{"formula": "Sc2Mg3Zr3", "sg": "Amm2, no. 38", "xc": "ML-r²SCAN", "longitudinal sound velocity vL [km/s]": 5.25}
{"formula": "RbUAsO6", "sg": "Imma, no. 74", "xc": "ML-r2SCAN shifted to the HSE06 gap", "threshold energy for direct absorption of 1 per micrometer [eV]": 3.87}